# Values estimated by a neural network

crystal & theory & ρ_mass [g/cm3] \\
\hline
amorphous Al0.64Si0.24Sc0.12O1.62 & an ML model of a learned potential & 2.84 \\
amorphous silicon aluminum oxynitride (Al/(Si+Al) = 0.25, N/(N+O) = 0.11) & an ML model of a learned potential & 2.42 \\
amorphous As40Y40Sc20 oxide & an ML model of a learned potential & 4.47 \\
amorphous Y0.72Si0.28O1.64 & an ML model of a learned potential & 4.52 \\
amorphous aluminum silicon oxynitride (Si/(Al+Si) = 0.32, N/(N+O) = 0.14) & an ML model of a learned potential & 2.79 \\
amorphous silicon magnesium titanium oxynitride (Mg/(Si+Mg+Ti) = 0.42, Ti/(Si+Mg+Ti) = 0.06, N/(N+O) = 0.33) & an ML model of a learned potential & 2.81 \\
amorphous Si0.78La0.22O1.89 & an ML model of a learned potential & 3.13 \\
amorphous Si28Ge10Te62 & an ML model of a learned potential & 4.38 \\
amorphous Si0.98Sr0.02O1.98 & an ML model of a learned potential & 2.23 \\
amorphous Sr0.71Mg0.29Ox & an ML model of a learned potential & 4.03 \\
amorphous Ni56Al29Si15 oxide & an ML model of a learned potential & 3.37 \\
amorphous Mg53Al36Se11 oxide & an ML model of a learned potential & 3.09 \\